Rough figures, taken from calculations and perturbed at random.

If you need the lowest energy found relative to the nearest pair (charge 0, 3.81 Å apart) for the In–F complex (InSn–FO) in tetragonal rutile tin dioxide, approximate r²SCAN gives about 0.4 eV.
Going by approximate r²SCAN, the lowest energy found relative to the nearest pair (charge +1, 4.9 Å apart) for the Sn–N complex (SnIn–NP) in zinc blende indium phosphide (F-43m) should be about -0.10 eV.
The approximate r²SCAN functional places the lowest energy found relative to the nearest pair (charge +2, 5.67 Å apart) for Se on As's site next to Se on As's site in zinc-blende GaAs (F-43m) at -0.2 eV.
System: N on C's site next to Ti on Si's site in 4H-SiC (P63mc); functional: approximate r²SCAN; lowest energy found relative to the nearest pair (charge +1, 3.61 Å apart): 0.6 eV.
The short answer is that the approximate r²SCAN lowest energy found relative to the nearest pair (charge 0, 4.01 Å apart) for the N–In complex (NGe–InGe) in diamond-cubic germanium (Fd-3m) is 0.82 eV.
Our approximate r²SCAN estimate of the lowest energy found relative to the nearest pair (charge +2, 3.23 Å apart) for Cl on O's site next to In on Zn's site in wurtzite ZnO (P63mc) is -0.29 eV.
Within approximate r²SCAN, the lowest energy found relative to the nearest pair (charge +3, 4.28 Å apart) for the vacancy–Zr complex (VO–ZrIn) in bixbyite indium oxide comes to -0.56 eV.
The lowest energy found relative to the nearest pair (charge +1, 4.54 Å apart) for Be on Ga's site next to F on N's site in wurtzite GaN (P63mc), according to approximate r²SCAN, is 0.82 eV.
The approximate r²SCAN lowest energy found relative to the nearest pair (charge 0, 3.41 Å apart) for the Mg–F complex (MgAl–FO) in theta-alumina (C2/m) is about 0.36 eV.
The approximate r²SCAN prediction for the lowest energy found relative to the nearest pair (charge 0, 4.21 Å apart) of the Sc–Li complex (ScMg–LiMg) in rock salt magnesium oxide is 0.4 eV.
Question: For Al on Ga's site next to Zn on Ga's site in wurtzite GaN (P63mc), what is the lowest energy found relative to the nearest pair (charge -1, 4.5 Å apart) in approximate r²SCAN? Answer: -0.21 eV.
